* Sb4Se3S3 in Pmc21, interstitial H: an ML model of the study of a defect (r2SCAN+rVV10, against HSE06's band edges) (remark: further charges may be stable) mid-gap defect formation energy in the most favourable chemical-potential limit 0.75 eV
* lead selenide in No. 225, Br_Se center, in the growth regime where the defect forms most readily: ML-r2SCAN+rVV10 with HSE06 band edges (remark: further charges may be stable) midgap formation energy -0.07 eV
* CuInSeS in No. 9, Zn_In center, in the growth regime where the defect forms most readily: ML-r2SCAN with HSE06 band edges (remark: further charges may be stable) midgap formation energy 0.32 eV
* Li2ZrO3 in Fddd, interstitial Li, in the growth that favours it most: ML-r2SCAN with HSE06 band edges (remark: further charges may be stable) midgap formation energy -0.84 eV
* ordered AgGa0.5Al0.5O2 in No. 82, Mg_Al center, in the growth regime where the defect forms most readily: ML-r2SCAN with HSE06 band edges (remark: further charges may be stable) midgap formation energy 1.08 eV
* ordered Mg0.125Zn0.875O in No. 156, Li_Zn center, in the growth regime where the defect forms most readily: ML-r2SCAN with HSE06 band edges (remark: further charges may be stable) midgap formation energy 0.76 eV
* Ag2BeGeTe4 in No. 82, Be_Ge center, in the growth regime where the defect forms most readily: ML-r2SCAN with HSE06 band edges (remark: further charges may be stable) midgap formation energy 0.61 eV
* Ca4Ta6O19 in No. 197, Ti_Ta center: an ML model of the study of a defect (r2SCAN, against HSE06's band edges) (remark: further charges may be stable) mid-gap defect formation energy in the most favourable chemical-potential limit 0.46 eV
* pyrite-type platinum diarsenide, Ge_As center, in the growth regime where the defect forms most readily: ML-r2SCAN with HSE06 band edges (remark: further charges may be stable) midgap formation energy 0.17 eV
* Ba3TiSe5 in No. 140, vanadium dopant on a Ti site, in the growth regime where the defect forms most readily: ML-r2SCAN+rVV10 with HSE06 band edges (remark: further charges may be stable) midgap formation energy 0.11 eV
* Ag2HfSe3 in No. 11, Al_Hf center, in the growth regime where the defect forms most readily: ML-r2SCAN+rVV10 with HSE06 band edges (remark: further charges may be stable) midgap formation energy 0.34 eV
* HgCF in C2/m, S on F's site, in the growth that favours it most: ML-r2SCAN with HSE06 band edges (remark: further charges may be stable) midgap formation energy 2.03 eV